Q: What does ML-r2SCAN give for Ba5Si3H (space group I422)?
A: The stiffness coefficient c33 is 49 GPa.

Q: What does ML-r2SCAN+rVV10 and r2SCAN give for ordered Cd0.2Zn0.8S (space group P3m1)?
A: The Frohlich constant for electrons is 0.55.

Task: estimate the ML-r2SCAN+rVV10 result for a-Sn0.94Lu0.04La0.02O1.826N0.096 (remark: a learned potential made the glass).
Answer: average bond distance 2.103 Å

Task: estimate the ML-r2SCAN result for AgZn2InS4 (space group I-42m).
Answer: vib. free energy (200 K) 10.4 meV per atom

Q: What does ML-r2SCAN give for Rh14Pt3Co12F7 (space group Pca21)?
A: The mean imaginary part of the interband dielectric function from 800 to 2500 nm is 47.3.

Q: What does ML-HSE06 give for potassium hexafluorophosphate (space group R-3m)?
A: The reflectance in the transparent region below the gap is 0.0240.

Task: estimate the ML-r2SCAN result for CaRhPt2B (space group P4/mmm).
Answer: square root of the mean-square Fermi velocity 5.46 ×10⁵ m/s

Task: estimate the ML-r2SCAN result for Au9Pt2Ag3Sc4 (space group P4/mmm).
Answer: average sound velocity 1.88 km s⁻¹